These calculated values have been blurred a little, so none is exact

We ran approximate HSE06 hybrid DFT on a defect pair of silicon on the hafnium site and lanthanum on the hafnium site in monoclinic hafnium(IV) oxide (remark: the host may rearrange around La_Hf–Si_Hf(+2)) and found that its (2+/0) charge transition level below the CBM is 5.67 eV.
We ran approximate HSE06 hybrid DFT on oxygen on the carbon site in 3C-carborundum (#216) and found that its (+/0) charge transition level above the VBM is 2.42 eV.
When a defect pair of titanium on the hafnium site and fluorine on the oxygen site in zircon-type hafnium(IV) silicate is calculated with approximate HSE06 hybrid DFT, the (−/3−) charge transition level above the VBM is 7.49 eV.
When tantalum on the hafnium site in monoclinic ordered Hf0.5Zr0.5O2 (#7) (ordered mixed crystal) is calculated with approximate HSE06 hybrid DFT (remark: some electrons of Ta_Hf(-3) may be the host's own; some electrons of Ta_Hf(-4) may be the host's own), the (3−/4−) charge transition level above the VBM is 5.08 eV.
We ran approximate HSE06 hybrid DFT on chromium interstitial migration in corundum aluminum(III) oxide (q=+3, unpaired electrons: 3) (remark: 1 of the search's elastic bands or relaxations gave no result, which could hide a lower path) and found that its energy barrier for migration along [0 0 1] is 3.51 eV.
We ran approximate HSE06 hybrid DFT on a defect pair of carbon on the sulfur site and carbon on the sulfur site in 2H-tungsten(IV) sulfide and found that its binding energy E_b for C_S′ + C_S^× ⇌ (C_S-C_S)′ (positive if bound) is 0.66 eV.
When a defect pair of oxygen on the nitrogen site and carbon on the nitrogen site in β-trisilicon tetranitride is calculated with approximate HSE06 hybrid DFT (remark: the host may rearrange around O_N(0)), the binding energy E_b for neutral defects (positive if bound) is 2.93 eV.
We ran approximate HSE06 hybrid DFT on a defect pair of zinc on the gallium site and calcium on the gallium site in beta-gallium sesquioxide (#12) and found that its binding energy E_b for Ca_Ga′ + Zn_Ga′ ⇌ (Ca_Ga-Zn_Ga)′′ (positive if bound) is -0.85 eV.